Estimates, from a fitted model

Columns: ML-estimated elastic constant c13 [GPa]; ML-estimated thermal conductivity [W/mK]; ML-estimated θ_D [kelvin]; ML-estimated modulus of rigidity [GPa]
SiZn = 52, 18.4, 408, 46.0
NbB1.2Ga0.8 (P6/mmm, no. 191) = 139, 43.9, 568, 130
Al16Fe7 = 66, 6.7, 580, 82
Mg1.6Ga1.4 intermetallic = 38.7, 29.9, 305, 21.5
Fe0.98Mg0.02CO3 = 77, 4.23, 520, 46.1
BaHg2 intermetallic = 23.8, 9.2, 126, 13.2
BaCl (barium chloride) = 14.6, 27.0, 185, 15.1
InAsS4 = 22.3, 2.06, 203, 11.8